Surrogate-model predictions

Compound, Functional, Remark, Result
P-3m1 MgCl2 (0001) with an Imma Zn2SnO4 (100) [spinel (110)] overlayer, ML-estimated r2SCAN+rVV10, -, work of interfacial separation 0.33 J m⁻²
Ti (0001) on Sr-terminated cubic perovskite-type SrMoO3 (001), ML-estimated r2SCAN+rVV10, "this method has passed no lab check, and failed one on pairs that react", work of separation (WoS) 1.92 J m⁻²